Al0.875Ga0.125P/Zn0.625Mg0.375Se on ZnTe(001) by ML-HSE06+SOC (remark: this method failed a lab check) → valence band step from the second layer to the first layer 0.63 eV
Zr₂Ag–GaP (110) interface by ML-DFT-r2SCAN → specific interfacial energy -1.14 J m-2
Cu₂CdGeSe₄ (001) grown on SrTe (100) by ML-r²SCAN+rVV10 (remark: this method failed a lab check) → W_sep 0.55 J m-2
Cs2CeF6 (space group I4/mmm) by ML-r²SCAN+U → electron effective mass 48 m_e
CrCu₃ (space group Pm3̄m), (Cr_Cu + Cu_Cr) defect complex, charge: 0 by ML-DFT-r2SCAN → ΔE for site exchange of a nearby atom pair 0.73 eV
NiP₂S₆ (space group C2/m) by ML-r²SCAN+rVV10 → enthalpy of formation -0.25 eV per atom
YGe on SiGe(110) by ML-DFT-r2SCAN → specific interfacial energy 0.75 J m-2
AlBiO₃ (space group R3m), (011̄5) face by ML-r²SCAN+U+rVV10 → ionisation energy 6.26 eV
In2GaSb3 (space group I-4m2) by ML-r²SCAN+rVV10 → bulk modulus 48.3 GPa
Na8MnPb3S8 (space group Ibam), (110) surface, from the bulk band edges by ML-DFT-HSE06 → ionisation energy 4.28 eV
Al₃Ir/a-Al₂O₃ interface by ML-DFT-r2SCAN (remark: a learned potential made the glass) → unrelaxed interfacial separation energy per unit area 1.78 J m-2
Ni₂Ge–AlGaN₂ (0001) interface by ML-DFT-r2SCAN → specific interfacial energy 1.73 J m-2
two-layer LuTe₃ by ML-r²SCAN+rVV10 (remark: this method failed a lab check) → work of separation W_sep 0.391 J m-2
CuAu (101) on a Mg₂SiO₄ (100) substrate by ML-r²SCAN+rVV10 with HSE06 band edges → barrier height Φ_Bn 3.82 eV
Mn in the Pt matrix (T = 400 K) by ML-DFT-r2SCAN → free energy of solute segregation to grain boundaries 0.07 eV
Al₁₄.₃Hf₁₁.₈Si₉.₆O₆₄.₃ glass by ML-r²SCAN+rVV10 (remark: a learned potential made the glass) → Young's modulus of elasticity 119 GPa
Y₂C (0001)/Li₂Te (111) interface, fit 4 by ML-r²SCAN+rVV10 with HSE06 band edges (remark: this method failed a lab check) → barrier height Φ_Bn 0.38 eV
CdPu₃Rb₃S₉Sn₃ (space group Im3̄) by ML-DFT-r2SCAN → predicted band gap 0.46 eV
BFe₁₄Pt₂W₂ (space group P422) by ML-DFT-PBEsol → ρ(300 K) 48 uOhm cm
B₂Be₃N₁₆Si₅Zn₈ (space group I4̄) by ML-DFT-r2SCAN → predicted band gap 3.71 eV
Zr₁₈.₅Ge₁₂.₈Ga₂.₄O₆₆.₃ glass by ML-r²SCAN+rVV10 (remark: a learned potential made the glass) → ρ 4.98 g/cc
LaN₃Sc₂ (space group C2/m) by ML-DFT-r2SCAN → predicted band gap 0.36 eV
Al₃ClGe₃Li₄O₁₂ (space group P6̄2c) by ML-DFT-r2SCAN → static dielectric constant κ 5.67
amorphous Si59Sr41 oxide by ML-r²SCAN with HSE06's shift (remark: a learned potential made the glass; this method failed a lab check) → predicted Tauc optical gap 6.09 eV
K2Bi3PbAu3O9 (space group Pnma) by ML-DFT-r2SCAN → κ_L (avg., isotopically pure, 300 K, r2SCAN-BTE) 1.33 W/(m·K)
AgGeTeSe glass (atomic ratio Ag:Ge:Te:Se = 13:35:23:29) by ML-r²SCAN with HSE06's shift (remark: a learned potential made the glass; this method failed a lab check) → predicted Tauc optical gap 0.56 eV
AgCd₂InS₄ (space group I4̄) by ML-r²SCAN+rVV10 → bulk modulus 63 GPa
SnS2 (space group R-3m), As on Sn's site by ML-r²SCAN+rVV10 with HSE06 band edges (remark: further charges may be stable) → E(+/0) - E_VBM 1.24 eV
Mo3Sc4 (space group Immm), (100) surface by ML-DFT-PBEsol → work function φ 3.18 eV
PaNiN2 (space group P4/nmm) by ML-r²SCAN, quasi-harmonic to first order → mean linear thermal expansion coefficient at 300 K from r2SCAN 8.9 ×10⁻⁶ K⁻¹
GaNb₁₄Ta (space group P4/mmm) by ML-DFT-r2SCAN → predicted band gap 0.00 eV
CuAu (101) on a Li₃PO₄ (110) substrate by ML-r²SCAN+rVV10 with HSE06 band edges → barrier height Φ_Bn 5.02 eV